## monolayer phosphorene on CoSi2(110)
ML-r²SCAN+rVV10 with HSE06 band edges results
remark: this method failed a lab check
n-type barrier height: 0.58 eV

## cubic MoSe (Pm$\bar{3}$m), (100) facet
ML-RPBE results
hydrogen adsorption energy calculated with the RPBE functional: 0.10 eV

## MgCu4O5 (Pmmn)
ML-r²SCAN+U+rVV10 results
G-modulus: 48.3 GPa

## hexagonal Re (P6$_3$/mmc), dilute Sn solute
ML-r2SCAN meta-GGA results
solution enthalpy referenced to the pure solute element: 1.31 eV

## monoclinic Rb$_2$Pt(CN)$_4$I$_2$ (C2/c)
ML-r2SCAN meta-GGA results
effective mass of holes: 2.05 m0

## tetragonal Ag$_2$VF$_6$ (P4$_2$/mnm), (103) facet
ML-r2SCAN meta-GGA results
surface energy σ: 0.26 J m-2

## Pnma PdSi(101) on P21/m In6S7(001)
ML-r²SCAN+rVV10 with HSE06 band edges results
remark: this method failed a lab check
n-type barrier height: 0.20 eV

## MnTe(0001)/CaTiSiO$_5$(100)
ML-r²SCAN+rVV10 results
remark: this method failed a lab check
work of separation: 0.32 J m-2

## rhombohedral In$_6$TeO$_{12}$ (R$\bar{3}$), Cl-for-O substitution (Cl$_{O}$)
ML-r²SCAN with HSE06 band edges results
remark: further charges may be stable
(+/0) level relative to the valence band maximum: 2.88 eV

## interface of CaSnO$_3$ with PbHfO$_3$ on a (001) SrTiO$_3$ substrate
an ML model of a dielectric-dependent hybrid + spin-orbit coupling results
remark: this method failed a lab check
ΔE$_v$ (CaSnO$_3$ relative to PbHfO$_3$): -1.59 eV

## interface of In$_{0.5625}$Al$_{0.4375}$As$_{0.875}$P$_{0.125}$ with In$_{0.3125}$Ga$_{0.6875}$P on a (001) GaAs substrate
ML-HSE06 + spin-orbit coupling results
remark: this method failed a lab check
ΔE$_c$ (In$_{0.3125}$Ga$_{0.6875}$P relative to In$_{0.5625}$Al$_{0.4375}$As$_{0.875}$P$_{0.125}$): 0.17 eV

## rhombohedral Sb (R$\bar{3}$m), dilute Al solute
ML-r²SCAN+rVV10 results
solution enthalpy referenced to the pure solute element: 0.34 eV